Estimates, from a fitted model

Columns: ML-estimated bandgap [eV]; ML-estimated total thermal conductivity [W/(m K)]; ML-estimated dielectric constant
Br2O7, 3.99 3.15 5.4
MgSnP2, 1.92 7.8 10.8
MnMgPdO4, 1.22 5.9 10.8
Cs3SiH6C2NO, 3.97 0.80 6.3
Li0.6C2.4N, 2.63 17.7 5.7
EuAlGa3N5, 2.32 8.6 12.9
Ca2O3, 4.77 6.2 10.0
ZnSn0.5Ge0.5As2, 0.86 5.3 14.3